amorphous Sr<sub>25.9</sub>Hf<sub>19.5</sub>O<sub>33.8</sub>N<sub>20.7</sub>; ML-r2SCAN+rVV10 (remark: a learned potential made the glass); density: 6.44 g/cm3
amorphous zirconium-tin-selenium-sulfur (35 at.% Zr, 9 at.% Sn, 50 at.% Se and 6 at.% S); ML-r2SCAN+rVV10 (remark: a learned potential made the glass); density: 5.51 g/cm3